## Ag (110)/ML WSSe (Se side down) contact
ML-r²SCAN+rVV10 results
Wad (unrelaxed): 0.67 J m-2

## MgGeN₂ [Pna2₁], magnesium vacancy (Vac_{Mg}) diffusion, ion charge: 2, path: the easiest
ML-r²SCAN on a learned potential's paths results
E_mig: 0.84 eV